Predictions of a model fitted to DFT for possibly hypothetical materials

Within ML-DFT (r2SCAN), LiMg2CoHg2C6O18 (P1) is found to have an electron effective mass of 3.7 mₑ. InGa2S4 (P1) was studied in ML-r2SCAN+rVV10, where its electron effective mass equals 0.90 mₑ.